compound & space group & theory & abs. cross section per particle volume (small sphere in water, 400–700 nm) [μm²/μm³] \\
\hline
Sr2Pt3AlIn4 & P-4m2 & ML-r2SCAN & 27 \\
Ca3MnC4 & C2/m & ML-r2SCAN & 16 \\